Surrogate-model predictions

Q: What does estimated r2SCAN+rVV10 give for TaN(11-20) [P-62m] on CrB-type NiB(110)?
A: The W_sep is 2.37 J m⁻².

Q: What does estimated r2SCAN+rVV10 give for tetragonal Hf5Te4(110) on cubic Cu3NbS4(100) (remark: this method failed a lab check: work of separation)?
A: The W_sep is 0.98 J m⁻².

Q: What does estimated r2SCAN+rVV10 give for orthorhombic Y3Ge5(001) on CaF2-type NiSi2(110)?
A: The W_sep is 1.65 J m⁻².

Q: What does estimated r2SCAN+rVV10 give for cubic LaNi2(110) on trigonal BaSb2O6(10-11) (remark: this method failed a lab check: work of separation)?
A: The W_sep is 2.85 J m⁻².

Task: estimate the estimated r2SCAN+rVV10 result for the Pd-terminated PdCoO2(0001)–Sb(0001) interface (remark: this method has passed no lab check, and failed one on pairs that react).
Answer: W_sep 2.61 J m⁻²

Q: What does estimated r2SCAN+rVV10 give for cubic TiN(100) on cubic CuI(100) (remark: this method failed a lab check: work of separation)?
A: The W_sep is 0.75 J m⁻².

Task: estimate the estimated r2SCAN+rVV10 result for 4H SiC(11-20) on polar orthorhombic ZrO2(100).
Answer: W_sep 3.63 J m⁻²

Task: estimate the estimated r2SCAN+rVV10 result for tetragonal MoSi2(001) on face-centered cubic Pb(111).
Answer: W_sep 1.49 J m⁻²